Machine-learned estimates follow: all values approximate what the named method would give, and none is a calculation or measurement. Some random noise has been added.

Q: What is the ML-predicted HSE06 neutral-pair binding energy (positive when the pair is more stable than its separate neutral parts) for substitutional Ba on the Sr site and Ag substituting for Sr in adjacent positions in the SrTiO3 lattice? A: about 0.7 eV.
We consider an extra O atom between lattice sites and the Fe interstitial on neighbouring sites in quartz-type GeO2, for which the ML-predicted HSE06 neutral-pair binding energy (positive when the pair is more stable than its separate neutral parts) is 4.1 eV.
For the complex binding energy (sum of the two neutral formation energies minus that of the neutral pair) for a single H interstitial adjacent to the Nb-on-Ga substitution in zinc-blende GaSb, the ML-predicted HSE06 value is about 1.7 eV.
The complex binding energy (sum of the two neutral formation energies minus that of the neutral pair) for In2O3 (Ia-3) containing Cd at a site normally held by In and the Co_In substitutional defect as nearest neighbours, according to ML-predicted HSE06, is 0.7 eV.
The ML-predicted HSE06 value of the pairwise binding energy for the first-neighbour pair formed by the Nb adatom and Zr occupying one Mo site in monolayer MoS2 (remark: all defects neutral) is about 1.9 eV.
Turning to a single W atom replacing Al and an interstitial B atom side by side in θ-Al2O3, the ML-predicted HSE06 neutral complex binding energy amounts to 2.1 eV.
We report the ML-predicted HSE06 neutral-pair binding energy for the first-neighbour pair formed by Si at a site normally held by O and the Zn interstitial in bixbyite In2O3 as 1.2 eV.
With the ML-predicted HSE06 functional, the pairwise binding energy for zinc-blende GaP in which an empty Ga lattice site has captured a single Pd interstitial (remark: all defects neutral) works out to about 4.5 eV.
The ML-predicted HSE06 value of the pair binding energy (neutral charge states, negative if unbound) for Ba occupying one Ga site and a single Zn interstitial in adjacent positions in the zinc-blende GaP lattice is 2.8 eV.
Estimated binding energy (separated minus paired, all defects neutral) for a single Pd atom replacing Sn and the Cl_O substitutional defect on neighbouring sites in SnO (P4/nmm) (ML-predicted HSE06): about 2.6 eV.
We consider Si at a site normally held by B and interstitial Ti side by side in BAs (remark: all defects neutral), for which the ML-predicted HSE06 pair binding energy is about 0.32 eV.
What does ML-predicted HSE06 give for the binding energy of the 1NN complex of P at a site normally held by O with the F-on-O substitution in Cu2O (remark: all defects neutral)? 1.9 eV.
The ML-predicted HSE06 number for the neutral-pair binding energy of MgO containing the C_O substitutional defect and the O_i defect as nearest neighbours is 3.1 eV.
The ML-predicted HSE06 value of the defect-pair binding energy (all species neutral, positive for attraction) for one Au atom in an interstitial position immediately neighbouring substitutional La on the Mg site in MgO is 4.6 eV.
Checked the ML-predicted HSE06 defect binding energy (pair and separate parts all uncharged, positive means bound) for the C-on-O substitution in the first coordination shell of the Ta_i defect in Sc2O3 and got 6.2 eV.
